# ML estimates for known or invented materials (not calculations)

## Ti₁₅MoGe₃₂ (No. 8)
ML-r2SCAN results
bulk modulus K: 122 GPa

## C₄H₇NO₅ (No. 19), (120) surface, from the bulk band edges
ML-r2SCAN results
ionization energy: 6.77 eV

## CaCrTi(PO4)2F2 (P-1), at 300 K
ML-r2SCAN+U results
phonon thermal conductivity of the isotopically pure crystal: 2.73 W m⁻¹ K⁻¹

## MgO(100) deposited on Sc₂Si₂O₇(110)
ML-r2SCAN+rVV10 results
remark: this method failed a lab check
W_sep: 1.03 J/m2

## Sr₂CaPN (No. 123)
ML-r2SCAN+rVV10 results
electron effective mass m*: 0.273 mₑ

## Cs2Ni3IrF12 (R-3m)
ML-r2SCAN results
estimated band gap Eg: 0.40 eV

## Na₂Si₂O₅ (No. 14)
ML-HSE06 results
electronic contribution to the dielectric constant: 2.26

## a-HfO₂/largely disordered MoV interface
ML-r2SCAN results
remark: a learned potential made the glass
unrelaxed Wad: 3.07 J/m2

## junction between InGaAs (87.5% In) and In₀.₆₂₅Al₀.₁₂₅Ga₀.₂₅As₀.₃₇₅P₀.₆₂₅, strained to InP (001)
ML-HSE06 + spin-orbit coupling results
remark: this method failed a lab check
conduction band offset ΔEc (positive if lower in the first layer): 0.51 eV

## amorphous Si57Al28La15 oxynitride with 39% N
ML-r2SCAN+rVV10 results
remark: a learned potential made the glass
mass density ρm: 3.57 g/cm^3

## Ti impurity in Cu at T = 750 K
ML-r2SCAN results
Gibbs energy of GB segregation: -0.43 eV

## Be₄Cd₂Si₁₂Hg₃Se₆S₆ (No. 164)
ML-TASK results
estimated band gap Eg: 1.32 eV

## CaZn₂Ni₃Se₂S₄ (No. 1)
ML-r2SCAN+rVV10 results
bulk modulus K: 61 GPa

## LiTlCe2S4 (Amm2)
ML-r2SCAN and r2SCAN+rVV10 results
electronic contribution to the dielectric constant: 6.45

## Cs₂UCu₂Se₄ (No. 6)
ML-HSE06 results
estimated band gap Eg: 1.73 eV

## Hf3Mn2Si3 (Cmcm)
ML-r2SCAN results
remark: without LO-TO splitting
ω_max(Γ): 421 cm⁻¹

## TaFe₄ (No. 69), (113) surface
ML-r2SCAN results
work function φ: 4.56 eV

## amorphous Ge26Sn11Se60Te3
ML-r2SCAN with HSE06's shift results
remark: a learned potential made the glass; this method failed a lab check
estimated Tauc bandgap Eg: 1.22 eV

## BaCo₂Se₃ (No. 15)
ML-r2SCAN+rVV10 results
valence-band hole effective mass: 1.67 mₑ

## film of IrO₂(101) on hexagonal MoS₂(0001), coincidence cell 2
ML-r2SCAN+rVV10 with HSE06 band edges results
remark: this method failed a lab check
n-type barrier height: 0.75 eV

## BaSr₂Ca₂F₁₀ (No. 166)
ML-r2SCAN results
electron effective mass m*: 0.60 mₑ

## amorphous 61.5SrO-28.6MgO-9.9Ga₂O₃ (mol%)
ML-r2SCAN results
remark: a learned potential made the glass
ΔE_form: -2.75 eV/atom

## Y2SeS2 (C2), Br on S's site
ML-HSE06 results
remark: further charges may be stable
donor level (+/0) above Ev: 2.58 eV

## Ag₂ZnSiSe₄ (No. 121)
ML-r2SCAN+rVV10 results
formation energy from the elements: -0.42 eV/atom